Machine-learning estimates, not calculations

compound  functional  remark  ideal work of separation [J/m2]
Cmc21 MoP2(010) on P63/mmc Be(0001)  surrogate r²SCAN+rVV10  -  1.73
Ar(100) on top of CuSbS2(001)  surrogate r²SCAN+rVV10  -  0.14
TbZn(110) on top of Ti2InN(0001)  surrogate r²SCAN+rVV10  -  3.22
I4/mmm Bi2O2Se(112) on Fm-3m ThO2(110)  surrogate r²SCAN+rVV10  -  1.14
Fm-3m ScS(100) on Fd-3m YIr2(100)  surrogate r²SCAN+rVV10  -  2.36
anatase-type TiO2(001)/La(111) interface  surrogate r²SCAN+rVV10  this method failed a lab check: a work of adhesion's change between two substrates  2.14
NiGe(111)/Ag(001) interface  surrogate r²SCAN+rVV10  this method has passed no lab check, and failed one on pairs that react  1.95
NdPt2(110) on top of Pd7Se2(001)  surrogate r²SCAN+rVV10  -  2.95